Estimated by a model fitted to DFT

Within ML-HSE06, Hf(Y) diffusing via V(Y) in charge state -2 in Y2O3 in Ia-3 (bixbyite) is found to have a migration barrier of 3.23 eV.
Within ML-r2SCAN, substitutional Na on the W sublattice diffusing with a W vacancy in W in Im-3m (bcc) is found to have a migration barrier of 2.03 eV.
The +1 state of interstitial Y atoms in silicon was studied in estimated r2SCAN, where its energy barrier for diffusion (excluding formation) equals 1.66 eV.
Interstitially diffusing Sb, q = +5 in YOF in R-3m (rhombohedral) was studied in surrogate r2SCAN, where its migration barrier equals 2.91 eV.
Cadmium migration by the vacancy mechanism in TiC in Fm-3m (rock-salt, on C's site, paired with a vacancy of C) was studied in estimated r2SCAN, where its energy barrier for diffusion (excluding formation) equals 4.48 eV.
Au in interstitial configuration, q = +1 in YF3 (orthorhombic) was studied in ML-estimated r2SCAN, where its activation energy for migration equals 1.11 eV.
Within surrogate r2SCAN, the O_P–V_P complex, q = -2 in zinc-blende GaP is found to have a hopping barrier for long-range diffusion of 2.85 eV.
Mn on interstitial sites carrying total charge +3 in Ge in Fd-3m (diamond-cubic) was studied in estimated r2SCAN, where its long-range migration barrier equals 0.67 eV.